# Output of a DFT surrogate for possibly hypothetical materials

When a FrCs₃MgCd₃Hg₂Se₈(111̄) slab (P1̄) is calculated with ML-r2SCAN+rVV10, the IP is 4.42 eV. We ran an ML model of a dielectric-dependent hybrid + spin-orbit coupling on NaTaO3/BaZr0.25Ti0.75O3 on SrTiO3(001) (remark: this method failed a lab check) and found that its E_v(NaTaO₃) - E_v(BaZr₀.₂₅Ti₀.₇₅O₃) is -0.39 eV. We ran ML-HSE06 + spin-orbit coupling on an InₓGa₁₋ₓAs (x = 0.125)/MgS₁₋ₓSeₓ (x = 0.5625) heterostructure grown on GaAs(001) (remark: this method failed a lab check) and found that its E_c(MgS₀.₄₃₇₅Se₀.₅₆₂₅) - E_c(In₀.₁₂₅Ga₀.₈₇₅As) is 0.60 eV. When Fr₂SnCl₆ (Fm3̄m) is calculated with ML-r2SCAN+rVV10, the bulk modulus K is 15.0 GPa.